Rough figures, taken from calculations and perturbed at random

## monoclinic HfO2 (P21/c), La on Hf's site next to a vacancy of O
approximate HSE06 results
transition level above valence band (-1/-2): 5.84 eV

## 4H-SiC, defect pair of substitutional fluorine on the carbon site and a fluorine interstitial
approximate HSE06 results
transition level above valence band (+2/+1): 2.2 eV